| crystal | symmetry | case | theory | remark | result |
|---|---|---|---|---|---|
| CaHoAl3O7 | P-1 | - | ML-HSE06 hybrid DFT | 4f levels left out | predicted band gap E_g 6.0 eV |
| SrMg4Si2 | P42/mnm | - | ML-r2SCAN meta-GGA | - | Drude plasma frequency 3.0 eV |
| Cu2O(111) covered by CuZn(110) | - | - | ML-r2SCAN+rVV10 with HSE06 band edges | - | n-type Schottky barrier height 1.0 eV |
| rhombohedral LuBiSe2 | R-3m | (10-17) facet | ML-r2SCAN+rVV10 | - | WF 4.5 eV |
| monoclinic Cu2Co3O5 | Pc | - | ML-r2SCAN+U | - | effective mass (holes) 5 m₀ |
| K2Zn(SeO3)2 | R-3m | - | ML-r2SCAN meta-GGA | - | electron band mass 1.1 m₀ |
| rhombohedral AlNp6O12 | R-3 | - | ML-r2SCAN meta-GGA | - | predicted band gap E_g 0.0 eV |
| trigonal PtSe2(0001)/cubic ZnS(111)A interface | - | - | ML-r2SCAN+rVV10 with HSE06 band edges | this method failed a lab check | n-type Schottky barrier height 2.7 eV |
| orthorhombic Mn2CoLi | Imm2 | neutral lithium-site vacancy, under lithium-rich conditions | ML-r2SCAN meta-GGA | - | defect formation enthalpy ΔH_f 1.1 eV |
| TaC(100)/1L-Bi2Se3 junction | - | - | ML-r2SCAN+rVV10 | - | work of separation without relaxation 0.7 J/m^2 |
| AgNi gate electrode on a-HfO2, interfacial oxygen 2 nm⁻² | - | - | ML-r2SCAN meta-GGA | a learned potential made the glass; this method failed a lab check | effective work function 4.7 eV |
| WGe2/GaN(000-1) metal-semiconductor junction | - | - | ML-r2SCAN meta-GGA | - | interfacial energy 1.9 J/m^2 |
| Cd3B12As4P8S3 | C2/m | (100) surface | ML-RPBE | - | adsorption energy of H2O calculated with the RPBE functional -0.6 eV |
| cubic Hf | Im-3m | Te in dilute solid solution | ML-r2SCAN meta-GGA | - | E_sol relative to the pure solute element -0.5 eV |
| InGa2N3 | Cmc21 | interstitial Cl, in the growth that favours it most | ML-r2SCAN with HSE06 band edges | further charges may be stable | defect formation enthalpy with the Fermi energy at midgap 6.4 eV |
| crystalline Ti3HfC4 gate electrode on a-ZrO2, interfacial oxygen 2 nm⁻² | - | - | ML-r2SCAN meta-GGA | a learned potential made the glass; this method failed a lab check | effective work function 3.5 eV |
| triclinic C5H6N4 | P-1 | 300 K | ML-r2SCAN meta-GGA | - | phonon thermal conductivity of the isotopically pure crystal 2.1 W m-1 K-1 |
| orthorhombic NbCaP | Pnma | (001) facet | ML-r2SCAN meta-GGA | - | specific surface energy 1.0 J/m^2 |
| tetragonal NaCuTe | P4/nmm | - | ML-HSE06+D3 | - | predicted band gap E_g 1.8 eV |
| RuAl(110)/1L-MoSi2N4 junction | - | - | ML-r2SCAN+rVV10 | - | work of separation without relaxation 0.4 J/m^2 |
| Mo3Ge on InGaP2(110) | - | - | ML-r2SCAN with HSE06 band edges | this method failed a lab check | n-type Schottky barrier height 0.8 eV |
| Ac2PH2Br | P1 | - | ML-r2SCAN meta-GGA | - | effective mass (holes) 1.3 m₀ |
| cubic ordered Mg0.25Zn0.75Se | P-43m | magnesium-site aluminum, at the chemical potential limit most favorable to the defect | ML-r2SCAN with HSE06 band edges | further charges may be stable | defect formation enthalpy with the Fermi energy at midgap -0.5 eV |
| cubic CaPd4Bi | F-43m | (210) facet | ML-r2SCAN meta-GGA | - | WF 3.9 eV |
| monoclinic RaCu2ThS4 | Cm | Cu–Ra exchange defect, charge: 0 | ML-r2SCAN meta-GGA | - | energy required to interchange two atoms on nearby lattice sites 2.7 eV |
| rhombohedral Sb | R-3m | Ir in dilute solid solution | ML-r2SCAN+rVV10 | - | E_sol relative to the pure solute element 0.8 eV |
| orthorhombic RuP2 | Pnnm | - | ML-r2SCAN meta-GGA | without LO-TO splitting | top zone-centre optical mode 506 cm-1 |
| tetragonal Ta2WAl2 | P4/mbm | (100) facet | ML-r2SCAN meta-GGA | - | WF 4.3 eV |
| Be2SnGeAs4 | I-4 | at 300 K | ML-r2SCAN+rVV10 | - | phonon thermal conductivity of the isotopically pure crystal 32 W m-1 K-1 |
| trigonal Ca5MgIn6Cu3 | P-31m | - | ML-r2SCAN meta-GGA | - | rigidity modulus 27 GPa |
| 88.2ZnO·7.5In2O3·4.3MgO glass | - | - | ML-r2SCAN+rVV10 | a learned potential made the glass | E_form -1.6 eV per atom |
| hexagonal Ba2Re6Pb2O19 | P-6m2 | - | ML-r2SCAN, quasi-harmonic to first order | - | r²SCAN orientation-averaged coefficient of linear thermal expansion at 300 K 6 ppm/°C |